formula; space group; case; method; result
Ga2MoS4; R3m; temperature: 300; ML-r²SCAN+rVV10; average LTC at 300 K excluding isotope scattering, from r2SCAN Boltzmann transport calculations 43 W m-1 K-1
Al3In4SbO13; Cmcm; -; ML-DFT-r2SCAN; average LTC at 300 K excluding isotope scattering, from r2SCAN Boltzmann transport calculations 10.4 W m-1 K-1
Be2Ba4KO8; P-1; -; ML-DFT-r2SCAN; average LTC at 300 K excluding isotope scattering, from r2SCAN Boltzmann transport calculations 1.28 W m-1 K-1
ReNdS4; Pmma; temperature: 300; ML-r²SCAN+rVV10; average LTC at 300 K excluding isotope scattering, from r2SCAN Boltzmann transport calculations 5.3 W m-1 K-1
BaMo2O7; P21/c; temperature: 300; ML-DFT-r2SCAN; average LTC at 300 K excluding isotope scattering, from r2SCAN Boltzmann transport calculations 0.72 W m-1 K-1
Sn12CdBa7O32; Cm; -; ML-DFT-r2SCAN; average LTC at 300 K excluding isotope scattering, from r2SCAN Boltzmann transport calculations 4.7 W m-1 K-1
NiCO4; P21; temperature: 300; ML-DFT-r2SCAN; average LTC at 300 K excluding isotope scattering, from r2SCAN Boltzmann transport calculations 3.8 W m-1 K-1
HgPb2S3; Pnma; temperature: 300; ML-DFT-r2SCAN; average LTC at 300 K excluding isotope scattering, from r2SCAN Boltzmann transport calculations 0.63 W m-1 K-1
BaB2O4; Pbcn; -; ML-DFT-r2SCAN; average LTC at 300 K excluding isotope scattering, from r2SCAN Boltzmann transport calculations 3.3 W m-1 K-1
Ba4ZrSe6; R-3c; at 300 K; ML-r²SCAN+rVV10; lattice thermal conductivity without isotope scattering 1.19 W m-1 K-1
Y2OI3; C2/m; temperature: 300; ML-DFT-r2SCAN; average LTC at 300 K excluding isotope scattering, from r2SCAN Boltzmann transport calculations 2.27 W m-1 K-1
Co2GaIn3S8; Fddd; at 300 K; ML-DFT-r2SCAN; lattice thermal conductivity without isotope scattering 2.95 W m-1 K-1
AlBaNd3S7; P63; at 300 K; ML-DFT-r2SCAN; lattice thermal conductivity without isotope scattering 1.57 W m-1 K-1
Sr2SnO9P2; C2/c; at 300 K; ML-DFT-r2SCAN; lattice thermal conductivity without isotope scattering 1.67 W m-1 K-1
NbLuBaRbF10; P43212; at 300 K; ML-DFT-r2SCAN; lattice thermal conductivity without isotope scattering 0.96 W m-1 K-1
Ag2TaK2Sb2AsO12; Cmcm; at 300 K; ML-DFT-r2SCAN; lattice thermal conductivity without isotope scattering 2.60 W m-1 K-1